Rough figures, taken from calculations and perturbed at random

With approximate HSE, we obtain for N on S's site next to a vacancy of S in 2H-MoS2 in P63/mmc a complex binding energy (energy cost of separating the pair) for EF = Ev + Eg/2 of 0.58 eV.
Calculations on interstitial indium diffusion in GeO2 in #152 (α-quartz, q = +3) with approximate r²SCAN yield a ΔEm ([0 0 1] direction) of 1.09 eV.
Calculations on a fluorine interstitial neighboring a carbon self-interstitial in 4H-SiC in #186 with approximate HSE (remark: the host may rearrange around C_i–F_i(+3); the host may rearrange around C_i–F_i(+1)) yield a transition level (+3/+1) above Ev of 0.9 eV.
Calculations on Ge on Ga's site next to Si on Ga's site in wurtzite GaN in P63mc with approximate HSE yield a complex binding energy (energy cost of separating the pair) for EF = Ev + Eg/2 of -0.55 eV.
Calculations on C on O's site next to S on O's site in β-Ga2O3 in C2/m with approximate HSE yield a complex binding energy (energy cost of separating the pair) for neutral defects of 1.5 eV.
Calculations on substitutional phosphorus on the silicon site neighboring substitutional magnesium on the silicon site in β-Si3N4 in #176 with approximate HSE yield a complex binding energy (energy cost of separating the pair) for Mg_Si⁻² + P_Si⁻¹ -> (Mg_Si-P_Si)⁻³ of -0.18 eV.
With approximate HSE, we obtain for substitutional tellurium on the arsenic site neighboring substitutional carbon on the arsenic site in AlAs a complex binding energy (energy cost of separating the pair) for C_As⁻¹ + Te_As⁺¹ -> (C_As-Te_As)⁰ of 0.33 eV.
Calculations on vacancy-assisted diffusion of substitutional silicon on cobalt sites in Co in #194 (hcp) with approximate r²SCAN yield a migration barrier within the (0 0 1) plane of 0.55 eV.